# Properties predicted by machine learning for known or invented materials (not first-principles results)

Q: What does ML-r2SCAN shifted to the HSE06 gap give for orthorhombic In2TeS4 (space group Pmma)?
A: The birefringence at 589 nm is 0.62.

Task: estimate the ML-r2SCAN+U shifted to the HSE06 gap result for trigonal LaNiIrO6 (space group P312).
Answer: birefringence at 589 nm 0.62

Q: What does ML-r2SCAN+rVV10 shifted to the HSE06 gap give for triclinic C13H11Cl2NO (space group P-1)?
A: The birefringence at 589 nm is 0.51.

Q: What does ML-r2SCAN+rVV10 shifted to the HSE06 gap give for rhombohedral Ra3Ca3V4S16 (space group R-3m)?
A: The birefringence at 589 nm is 0.136.

Q: What does ML-r2SCAN+U+rVV10 shifted to the HSE06 gap give for K3CoBr5 (space group I4/mcm)?
A: The birefringence at 589 nm is 0.0084.

Q: What does ML-r2SCAN+U shifted to the HSE06 gap give for monoclinic La3Al2TiO9 (space group C2/m)?
A: The birefringence at 589 nm is 0.114.

Task: estimate the ML-r2SCAN+rVV10 shifted to the HSE06 gap result for Ba2Ra2As2O (space group P-1).
Answer: birefringence at 589 nm 0.39

Q: What does ML-r2SCAN shifted to the HSE06 gap give for LiInF4 (space group I41/a)?
A: The birefringence at 589 nm is 0.0095.

Q: What does ML-r2SCAN+rVV10 shifted to the HSE06 gap give for triclinic B32H16I2GeAs8 (space group P-1)?
A: The birefringence at 589 nm is 0.222.

Task: estimate the ML-r2SCAN+rVV10 shifted to the HSE06 gap result for triclinic NaLiV2Mo2O12 (space group P-1).
Answer: birefringence at 589 nm 0.153

Task: estimate the ML-r2SCAN+U shifted to the HSE06 gap result for FrNbSO3F3 (space group P21/c).
Answer: birefringence at 589 nm 0.101

Task: estimate the ML-r2SCAN shifted to the HSE06 gap result for orthorhombic RbSrCrF6 (space group Imma).
Answer: birefringence at 589 nm 0.0221

Q: What does ML-r2SCAN shifted to the HSE06 gap give for triclinic CsLa2ErHf2O9 (space group P-1)?
A: The birefringence at 589 nm is 0.049.

Q: What does ML-r2SCAN+U shifted to the HSE06 gap give for tetragonal Ca8MgZn3Cr4O24 (space group P4/nmm)?
A: The birefringence at 589 nm is 0.123.

Q: What does ML-r2SCAN+rVV10 shifted to the HSE06 gap give for monoclinic K6SrEu2Ge3Br18 (space group P21/m)?
A: The birefringence at 589 nm is 0.028.

Q: What does ML-r2SCAN shifted to the HSE06 gap+SOC give for orthorhombic SnScAuSe3 (space group Cmcm)?
A: The birefringence at 589 nm is 0.66.

Task: estimate the ML-r2SCAN shifted to the HSE06 gap result for Li3PO4 (space group Pmn21).
Answer: birefringence at 589 nm 0.0054

Q: What does ML-r2SCAN+rVV10 shifted to the HSE06 gap give for monoclinic Cs3LaP2S8 (space group P21/c)?
A: The birefringence at 589 nm is 0.058.

Task: estimate the ML-r2SCAN+rVV10 shifted to the HSE06 gap result for monoclinic Na2H12C7N18 (space group C2/m).
Answer: birefringence at 589 nm 0.43

Q: What does ML-r2SCAN+rVV10 shifted to the HSE06 gap give for N46H26Cl6 (space group P-1)?
A: The birefringence at 589 nm is 0.33.

Q: What does ML-r2SCAN+U shifted to the HSE06 gap give for monoclinic Rb2ZrMoO6 (space group P21/c)?
A: The birefringence at 589 nm is 0.0166.

Q: What does ML-r2SCAN+rVV10 shifted to the HSE06 gap give for monoclinic C2F8AuClN4S2 (space group C2/c)?
A: The birefringence at 589 nm is 0.47.

Q: What does ML-r2SCAN shifted to the HSE06 gap give for triclinic Al2O(PO4) (space group P-1)?
A: The birefringence at 589 nm is 0.043.

Task: estimate the ML-r2SCAN+rVV10 shifted to the HSE06 gap result for monoclinic ScNbTl2O2F8 (space group Cc).
Answer: birefringence at 589 nm 0.220

Task: estimate the ML-r2SCAN shifted to the HSE06 gap result for orthorhombic Ba6Ir(CN2)2N3 (space group P21212).
Answer: birefringence at 589 nm 0.68

Q: What does ML-r2SCAN+rVV10 shifted to the HSE06 gap give for tetragonal Rb2In2ReSn2Cl4F8 (space group I41/a)?
A: The birefringence at 589 nm is 0.067.

Task: estimate the ML-r2SCAN+rVV10 shifted to the HSE06 gap result for triclinic Sm(NH2SO3)3·2H2O (space group P-1).
Answer: birefringence at 589 nm 0.026

Task: estimate the ML-r2SCAN shifted to the HSE06 gap result for melilite-type Ca2ZnSi2O7.
Answer: birefringence at 589 nm 0.0120

Q: What does ML-r2SCAN shifted to the HSE06 gap give for Mg4BeCdS6O24 (space group P63/m)?
A: The birefringence at 589 nm is 0.0106.

Task: estimate the ML-r2SCAN+rVV10 shifted to the HSE06 gap result for triclinic NaNpH2F8 (space group P-1).
Answer: birefringence at 589 nm 0.094

Task: estimate the ML-r2SCAN+U shifted to the HSE06 gap result for orthorhombic VP2O7 (space group Fdd2).
Answer: birefringence at 589 nm 0.107

Task: estimate the ML-r2SCAN shifted to the HSE06 gap result for triclinic GdTl2Fe2Sb2O9 (space group P-1).
Answer: birefringence at 589 nm 0.083